Q: What does an ML model of the study of adsorption in HSE06+D4 (starting from r²SCAN's structures) give for an Al2Mo3P4(100) slab (P2_1/c)?
A: The adsorption energy of oxygen from HSE06 with the D4 dispersion correction is -1.08 eV.

Task: estimate the ML-r²SCAN result for a V3Se4(10-11) slab (R-3).
Answer: r2SCAN-calculated adsorption energy E_ads for CH3 0.71 eV

Task: estimate the ML-RPBE result for a Cs2Ca4SiAs2(01-11) slab (P-3m1).
Answer: DFT (RPBE) adsorption energy for N* -0.11 eV

Q: What does ML-RPBE give for a Zn2Ti(10-11) slab (P-3m1)?
A: The DFT (RPBE) adsorption energy for H* is -0.36 eV.

Q: What does an ML model of the study of adsorption in HSE06+D4 (starting from r²SCAN's structures) give for a HfMg3Zr2Te3O18(01-1) slab (P1)?
A: The ΔE_ads(CO) at the HSE06-D4 level is -1.05 eV.

Q: What does ML-r²SCAN give for a TmNi2P2(105) slab (I4/mmm)?
A: The E_ads(N) from r2SCAN is -0.55 eV.

Q: What does ML-RPBE give for a GeIr2Ga(114) slab (P4/mmm)?
A: The DFT (RPBE) adsorption energy for H* is -0.31 eV.

Q: What does an ML model of the study of adsorption in HSE06 (starting from r²SCAN's structures) give for a LaTaGe2WC(001) slab (Pmc2_1)?
A: The HSE06-calculated hydrogen adsorption energy ΔE_H is -0.54 eV.

Q: What does ML-RPBE give for a Co5Si3(101) slab (I4/mcm)?
A: The adsorption energy of CO calculated with the RPBE functional is -1.76 eV.

Q: What does ML-r²SCAN give for a SnGe3Te2Se6(100) slab (P2_1)?
A: The E_ads(H) from r2SCAN is 0.35 eV.

Q: What does ML-r²SCAN give for a Fe2SnSe5(10-2) slab (P2_1/c)?
A: The r2SCAN-calculated adsorption energy E_ads for OH is 0.74 eV.

Task: estimate the ML model of the study of adsorption in HSE06 (starting from r²SCAN's structures) result for the (0001) surface of Pd8PZn7 (R3m).
Answer: HSE06-calculated hydrogen adsorption energy ΔE_H -0.34 eV

Q: What does an ML model of the study of adsorption in HSE06 (starting from r²SCAN's structures) give for the (30-1) surface of Ta2O5 (C2/c)?
A: The HSE06 adsorption energy of OH is 1.83 eV.

Q: What does ML-RPBE give for a FeNb3(102) slab (P4/mmm)?
A: The DFT (RPBE) adsorption energy for O* is -2.26 eV.

Task: estimate the ML-BEEF-vdW, on RPBE's structures result for the (11-1) surface of V5Se8 (C2/m).
Answer: adsorption energy ΔE_H calculated with the BEEF-vdW functional 0.51 eV

Q: What does ML-BEEF-vdW, on RPBE's structures give for the (0001) surface of PtRh3 (P63/mmc)?
A: The adsorption energy ΔE_O calculated with the BEEF-vdW functional is 0.58 eV.

Q: What does ML-r²SCAN give for a Li4Sm3Ge4(010) slab (Immm)?
A: The E_ads(S) from r2SCAN is -2.90 eV.

Task: estimate the ML-RPBE result for a Ca2Cu3Si(10-10) slab (P6_3/mmc).
Answer: adsorption energy of OH calculated with the RPBE functional -1.88 eV

Q: What does ML-r²SCAN give for a Hf3InC(110) slab (Cmcm)?
A: The E_ads(H) from r2SCAN is -1.11 eV.

Task: estimate the ML-RPBE result for an AlNi6Mo3Ru2(111) slab (P4_2/mnm).
Answer: DFT (RPBE) adsorption energy for H* -0.64 eV

Q: What does ML-RPBE give for a BaGdMo2N5(001) slab (P4/mmm)?
A: The DFT (RPBE) adsorption energy for N* is 1.18 eV.

Task: estimate the ML-RPBE result for the (103) surface of TbCu2AsPd6 (P4/mnc).
Answer: DFT (RPBE) adsorption energy for N* 0.76 eV

Q: What does ML-RPBE give for a Rh2W(211) slab (I4/mcm)?
A: The DFT (RPBE) adsorption energy for N* is -1.10 eV.

Q: What does ML-RPBE give for a FeRhSn(10-12) slab (P6_3/mmc)?
A: The DFT (RPBE) adsorption energy for H* is -0.36 eV.